# A fitted model's guesses for real and hypothetical materials

With ML-r2SCAN+rVV10, we obtain for monolayer MoS2 on NiSi2(111) a rigid work of separation of 0.37 J m⁻².